Surrogate-model predictions

B4 ZnO, As on Zn's site next to P on O's site | ML-estimated HSE06 | complex binding energy for total charge +1: 1.98 eV
ZB InP, nearest-neighbor pair of an extra, interstitial Mn atom and a Si_P substitution | ML-estimated HSE06 | binding energy for Si_P(-1) + Mn_i(+2) → Si_P–Mn_i(+1): 0.94 eV
antiferrodistortive SrTiO3, S at a site normally held by O and a single Se atom replacing O on neighbouring sites | ML-predicted HSE06 | equilibrium binding energy at the host's own trapped hole's level: -1.72 eV
rutile TiO2, Y_Ti-Zr_Ti complex | estimated HSE06 | pair binding energy at total charge -1: -0.11 eV
zinc-blende GaAs, B on Ga's site next to interstitial F | ML-predicted HSE06 | fixed-charge binding energy for B_Ga(0) + F_i(-1) → B_Ga–F_i(-1): 0.08 eV
HfO2 (Pca21), Sr_Hf-F_i pair | ML-estimated HSE06 | equilibrium binding energy at mid-gap: 0.42 eV
monoclinic ZrO2, single Be interstitial and Y on the Zr sublattice side by side | ML-HSE06 | binding energy (positive if they attract) (Y_Zr(-1) + Be_i(+2) → Y_Zr–Be_i(+1)): 0.58 eV
low quartz (SiO2), tellurium on the oxygen site paired with a zinc atom occupying a silicon site | estimated HSE06 | complex binding energy, Te_O(0) + Zn_Si(-1) → Te_O–Zn_Si(-1): 3.01 eV
4H-SiC, Mg at a site normally held by C with interstitial H as its nearest neighbour | estimated HSE06 | fixed-charge binding energy (q = 0): 2.19 eV
θ-Al2O3, Be on Al's site next to N on O's site | surrogate HSE06 | binding energy (Fermi level at mid-gap): -0.54 eV
β-Si3N4, single O atom replacing N adjacent to Ag occupying one Si site | ML-HSE06 | binding energy with pair and constituents neutral: 5.1 eV
MgO (Fm-3m), phosphorus at a magnesium site next to the oxygen vacancy | ML-HSE06 | energy released by the reaction P_Mg(+2) + v_O(+1) → P_Mg–v_O(+3): 0.42 eV
bixbyite In2O3 (Ia-3), O_In-Cl_i complex | ML-HSE06 | stabilization energy of the pair in O_In(-1) + Cl_i(+1) → O_In–Cl_i(0): 1.9 eV
cuprite Cu2O, Si on O's site next to interstitial N | surrogate HSE06 | pair binding energy at total charge +2: 1.53 eV
wurtzite GaN, complex of one Se atom in place of a host N atom and a single Be interstitial at nearest-neighbour separation | ML-HSE06 | defect-pair binding energy for Se_N(+1) + Be_i(+2) + 2 e⁻ → Se_N–Be_i(+1): -0.3 eV
zinc-blende GaSb (F-43m), nearest-neighbour configuration of the In_Ga substitutional defect and the Sr_Ga substitutional defect | estimated HSE06 | energy gain upon In_Ga(0) + Sr_Ga(-1) → In_Ga–Sr_Ga(-1): -0.05 eV
zinc-blende SiGe (F-43m), complex of Bi substituting for Ge and substitutional C on the Si sublattice, an ordered alloy | ML-HSE06 | binding energy of the neutral pair: 0.43 eV
2H-WSe2, Cd on W's site next to S on Se's site | ML-HSE06 | neutral complex dissociation energy: 0.37 eV
HfZrO4 (Pc), Mn on Hf's site next to Ta on Hf's site, an ordered alloy | ML-predicted HSE06 | energy gain upon Mn_Hf(-3) + Ta_Hf(-1) → Mn_Hf–Ta_Hf(-4): -0.08 eV
BN (F-43m), extra, interstitial oxygen atom beside lithium in place of one boron atom | ML-HSE06 | binding energy of the complex formed via Li_B(-2) + O_i(0) → Li_B–O_i(-2): 0.8 eV
β-Ga2O3, Na at an interstitial site in the first coordination shell of an interstitial Cl atom | ML-HSE06 | pair binding energy for a Fermi level at mid-gap: -0.07 eV
hafnon, HfSiO4, F on O's site next to In on Si's site | surrogate HSE06 | neutral complex dissociation energy: 6.61 eV
InGaZnO4 (P2/m), 1NN complex of a single Y atom replacing Ga with Se occupying one O site, an ordered alloy | estimated HSE06 | complex binding energy with E_F at the valence band's top: 0.44 eV
c-Si, Au on the Si site next to Pt on the Si site | ML-HSE06 | neutral binding energy: 1.48 eV
hexagonal La2O3, Al on La's site next to C on La's site | surrogate HSE06 | binding energy (positive if they attract) (Al_La(0) + C_La(-5) → Al_La–C_La(-5)): 0.48 eV
CuAu-I ordered InGaAs2 (P-4m2), Ge substituting for In beside Be on the Ga site, an ordered alloy | ML-estimated HSE06 | binding energy (positive if they attract) (Fermi level at the valence band's top): 0.23 eV
CaF2 (Fm-3m), W on Ca's site next to interstitial F | ML-HSE06 | energy lowering upon pairing, W_Ca(-2) + F_i(-1) → W_Ca–F_i(-3): -0.54 eV
rutile SnO2, Ge_Sn substitution next to Li substituting for Sn | surrogate HSE06 | energy released by the reaction Ge_Sn(0) + Li_Sn(-2) → Ge_Sn–Li_Sn(-2): 0.43 eV
bixbyite Y2O3, F on O's site next to In on Y's site | surrogate HSE06 | Fermi-level-dependent binding energy at the conduction band's bottom: 0.17 eV
ceria (CeO2) (Fm-3m), Al_Ce-I_O pair | ML-HSE06 | pair binding energy (Al_Ce(-1) + I_O(0) → Al_Ce–I_O(-1)): 1.74 eV
zinc-blende CdTe, substitutional beryllium on the cadmium sublattice paired with sodium replacing a cadmium atom | ML-estimated HSE06 | neutral complex dissociation energy: 0.13 eV
diamond (C), Mg in place of one C atom paired with a K interstitial | ML-HSE06 | pair binding energy at total charge +1: 2.4 eV